Surrogate-model predictions

Formula & System & Method & Migration barrier [eV] \\
\hline
4H-SiC & vacancy-mediated vanadium diffusion on the Si sublattice, singly positive & surrogate DFT (r2SCAN) & 5.4 \\